Surrogate-model predictions

surrogate HSE06 gives interstitial potassium beside magnesium on the molybdenum site in 2H-MoS2 in P63/mmc a pair binding energy for a Fermi level at the valence band's top of 0.47 eV.

ML-estimated r2SCAN gives diffusing Al interstitials carrying total charge +3 in ZrO2 (tetragonal) a migration barrier of 2.06 eV.

estimated HSE06 predicts that Br on O's site next to a vacancy of Sn in rutile SnO2 has a stabilization energy of the pair in Br_O(+1) + v_Sn(-1) → Br_O–v_Sn(0) of 3.5 eV.

ML-HSE06 predicts that the Na-on-Ca substitution in the first coordination shell of Mg on the Ca sublattice in fluorite CaF2 has a binding energy for all-neutral constituents of 0.42 eV.